Values estimated by a neural network

Crystal & Space group & System & Theory & Adsorption energy of C by RPBE [eV] \\
\hline
orthorhombic InPt5K3 & Imma, #74 & (1 0 1)-oriented surface & ML-RPBE & 2.12 \\